Approximate values from a learned model for real and hypothetical materials (not calculations)

[ML-r²SCAN] Ca3Sc8V4In9 (#160): stiffness coefficient c11 = 120 GPa
[ML-r²SCAN] Ba3Si2Pd6Pt4 (#194): stiffness coefficient c11 = 159 GPa
[ML-r²SCAN] ZrNi4In3 (#123): stiffness coefficient c11 = 217 GPa
[ML-r²SCAN] Ca2Mn4Sn3Rh4 (I-4m2): stiffness coefficient c11 = 153 GPa